tetragonal CaPtIrGa$_{2}$ intermetallic (I$\bar{4}$m2) was studied in ML-r²SCAN, where its predicted E$_{g}$ equals 0.0 eV.